an ML model of a learned potential predicts that amorphous Ge$_3$S$_{83}$Si$_5$Te$_9$ has a ρ of 2.4 g/cm^3. an ML model of a learned potential predicts that amorphous As$_{12}$Ge$_8$S$_{19}$Se$_{61}$ has a ρ of 3.7 g/cm^3. an ML model of a learned potential gives amorphous Si$_{0.56}$Sr$_{0.28}$La$_{0.16}$O$_{1.64}$ a ρ of 3.7 g/cm^3. an ML model of a learned potential predicts that amorphous Se$_{78}$Te$_{22}$ has a ρ of 4.6 g/cm^3.